Estimates, from a fitted model

Columns: ML-estimated band gap [electronvolts]; ML-estimated heat conductivity [W/(m K)]; ML-estimated Debye characteristic temperature [kelvins]
Cu0.25Mn0.75Cr2O4 2.42 7.2 526
La0.3Y0.7N 1.51 4.18 488
Cd4NiO5 2.14 5.1 347
CoIn2O4 (Fd-3m) 2.36 8.0 422
AgRbSe4Tb2 1.75 1.11 204
As2S2.7O0.3 2.38 1.33 199
FeO6Pt3 0.75 9.5 351
Sr2NiIrO6 (P21/c) 0.85 2.77 328